# A fitted model's guesses (not calculations)

ML-r2SCAN run on CaCdBe(MoO4)F4 (211) surface (Pmma) finished: valence band maximum below the vacuum level = 7.32 eV
ML-r2SCAN run on HfZrFe4Si2 (001) surface (P4/mmm) finished: valence band maximum below the vacuum level = 3.37 eV
ML-r2SCAN run on ZrO2 (zirconium oxide) (I4/mmm), (110) face finished: valence band maximum below the vacuum level = 6.75 eV
ML-r2SCAN+rVV10 run on STi2O6 (0001) surface (P-31m) finished: valence band maximum below the vacuum level = 7.24 eV
ML-r2SCAN+U+rVV10 run on Ba3ZrMo2O9 (11-1) surface (C2) finished: valence band maximum below the vacuum level = 3.29 eV
ML-r2SCAN run on Ba2Sc2Po5 (001) surface (P21) finished: valence band maximum below the vacuum level = 4.29 eV
ML-r2SCAN+rVV10 run on Fr3Be3AlAs4 (111) surface (C2) finished: valence band maximum below the vacuum level = 3.13 eV
ML-r2SCAN run on Sc2Si2O7 (scandium pyrosilicate) (P21/c), (001) face finished: valence band maximum below the vacuum level = 7.68 eV
ML-r2SCAN+rVV10 run on SrGaSiH (11-20) surface (P3m1) finished: valence band maximum below the vacuum level = 4.02 eV
ML-r2SCAN+rVV10 run on NbAsO5 (niobyl arsenate) (C2/c), (010) face finished: valence band maximum below the vacuum level = 8.17 eV
ML-r2SCAN+rVV10 run on YZr3Rh3PtSb4 (11-20) surface (R3m) finished: valence band maximum below the vacuum level = 4.07 eV
ML-r2SCAN run on SrAlInO4 (110) surface (I4mm) finished: valence band maximum below the vacuum level = 5.87 eV
ML-r2SCAN run on As3N5 (010) surface (Imm2) finished: valence band maximum below the vacuum level = 5.90 eV
ML-r2SCAN+rVV10 run on C2H6BF4N5 (010) surface (P-1) finished: valence band maximum below the vacuum level = 6.85 eV
ML-r2SCAN run on B3AsP2 (111) surface (Cc) finished: valence band maximum below the vacuum level = 5.42 eV
ML-r2SCAN+rVV10 run on Hf2Sn(OF)6·2H2O (100) surface (P21/c) finished: valence band maximum below the vacuum level = 8.12 eV
ML-r2SCAN+U run on Sr3ZrO5 (01-15) surface (R-3) finished: valence band maximum below the vacuum level = 4.00 eV
ML-r2SCAN run on Ag2CdGeSe2S2 (C2), (100) surface finished: valence band maximum below the vacuum level = 5.33 eV
ML-r2SCAN run on GaVO4 (gallium orthovanadate) (P42/mmc), (113) face finished: valence band maximum below the vacuum level = 7.86 eV
ML-r2SCAN+rVV10 run on Cd8Se7S (F-43m), (211) surface finished: valence band maximum below the vacuum level = 5.74 eV
ML-r2SCAN run on Na2MnF4 (101) surface (Pbam) finished: valence band maximum below the vacuum level = 4.13 eV
ML-r2SCAN run on BaSrGe (001) surface (P-1) finished: valence band maximum below the vacuum level = 1.98 eV
ML-r2SCAN run on K2MoO4 (potassium molybdate(VI)) (Pnma), (001) face finished: valence band maximum below the vacuum level = 6.01 eV
ML-r2SCAN+rVV10 run on CuSbTe2 (Pnma), (010) surface finished: valence band maximum below the vacuum level = 4.76 eV